| compound | space group | functional | shear modulus [GPa] |
|---|---|---|---|
| Cu6GeMoS8 | P6_3mc, No. 186 | ML-r²SCAN+rVV10 | 31 |